Surrogate-model predictions for real and hypothetical materials:

We ran ML-DFT-r2SCAN on Ho4Sb3 (I-43d) and found that its B0 is 73 GPa.
We ran an ML model of a dielectric-dependent hybrid + spin-orbit coupling on the lanthanum lutetium oxide/strontium hafnate interface, (001) orientation, at the in-plane lattice constant of Sr₀.₅Pb₀.₅TiO₃ (remark: this method failed a lab check) and found that its CBO (second layer relative to the first layer) is -1.15 eV.
When a film of trigonal zirconium disulfide (0001) on chalcopyrite copper indium telluride (001) is calculated with ML-r2SCAN+rVV10 with HSE06 band edges, the VBO (film relative to the substrate) is -0.80 eV.
We ran ML-r2SCAN+rVV10 on the cubic argon(111)/hexagonal ruthenium(0001) interface (remark: this method failed a lab check) and found that its work of separation is 0.31 J/m^2.